Approximate values from a learned model for real and hypothetical materials

crystal & functional & remark & work per unit area to separate the interface into two free surfaces [J m-2] \\
\hline
cesium(110)/antimony telluride (0001) & ML-r2SCAN+rVV10 & this method failed a lab check & 0.69 \\
cubic zirconia(111)/cadmium germanium arsenide (101) & ML-r2SCAN+rVV10 & this method failed a lab check & 0.41 \\